Learned estimates of DFT results for materials that may not exist

Formula, Theory, Remark, Estimated energy gap including band tails [eV]
"amorphous SiO₂–Y₂O₃ (88.3 mol% SiO₂, 11.7 mol% Y₂O₃)", ML-HSE06, a learned potential made the glass, 5.94